Machine-learning estimates (not first-principles results)

ML-r2SCAN+rVV10 predicts that Nb$_{0.52}$La$_{0.38}$Hf$_{0.1}$O$_{2.07}$ glass (remark: a learned potential made the glass) has a formation energy E$_f$ of -3.33 eV per atom. ML-DFT (r2SCAN) gives amorphous Mo55Si33Au12 (remark: a learned potential made the glass) a formation energy E$_f$ of -0.02 eV per atom. ML-DFT (r2SCAN) gives glassy B$_{37}$Mo$_{49}$Zr$_{14}$ (remark: a learned potential made the glass) a formation energy E$_f$ of -0.16 eV per atom. ML-r2SCAN+rVV10 predicts that Si$_{0.69}$N$_{0.31}$ glass (3.029 g/cm3) (remark: a learned potential made the glass) has a formation energy E$_f$ of -0.35 eV per atom. ML-r2SCAN+rVV10 gives Ge$_{35}$S$_{32}$Te$_{33}$ glass (remark: a learned potential made the glass) a formation energy E$_f$ of -0.10 eV per atom. ML-DFT (r2SCAN) predicts that glassy Al$_{29}$Co$_{10}$Mo$_{40}$Zr$_{21}$ (remark: a learned potential made the glass) has a formation energy E$_f$ of -0.05 eV per atom. ML-r2SCAN+rVV10 gives amorphous S61W39 oxide (remark: a learned potential made the glass) a formation energy E$_f$ of -1.91 eV per atom. ML-r2SCAN+rVV10 gives Si$_{0.86}$P$_{0.07}$Al$_{0.07}$O$_2$ glass (remark: a learned potential made the glass) a formation energy E$_f$ of -2.93 eV per atom.